Estimates, from a fitted model

# ML-estimated volume per atom [Å³/atom]; ML-estimated characteristic Debye temperature [K]; ML-estimated volume modulus [gigapascals]; ML-estimated point of fusion [K]
VSn2Pd2 17.89, 229, 112, 1215
BaS3Br3O2 25.9, 158, 16.7, 596
CoTeAs 18.08, 390, 120, 1307
HoV4HO12 12.78, 390, 84, 1243
K15Zn3Bi2Cl3O21 18.37, 263, 33.0, 948
Yb3Rh6Sn5 18.69, 240, 134, 1644
KHo(CO3)2 12.97, 372, 58, 1286
Al2RhN4Br7O4 24.7, 161, 12.6, 531
Cs3SbNO8 19.59, 181, 24.8, 787
BaFe2V2O8 13.12, 382, 74, 1640
AuIO 22.7, 138, 35.1, 716
MnFeH4AgF6 11.21, 306, 44.9, 664
MnPH4O5F 9.63, 426, 45.8, 699
NaB3AgSiHO8 (P21/c) 10.56, 453, 65, 962
Nd1.8Gd1.2PS3O4 16.90, 334, 93, 1665
FeSb2H15C5Cl4 (P21/c) 13.15, 203, 10.9, 378
Na3Dy3AlFe2Se10 24.6, 217, 43.0, 1232
LaBrRh 26.3, 187, 45.7, 1428
CaH6C2Br4O4 16.13, 199, 14.2, 474
Sr10Y3NiHg6 34.5, 162, 29.1, 1014
CsKH6Li4O2F4 11.56, 341, 22.8, 671
Li2Lu2CdH4O10 10.02, 358, 78, 1034
BaMgSiSe4 (P21/m) 27.8, 210, 31.9, 1354
NaCo6Cl6 19.37, 219, 31.3, 794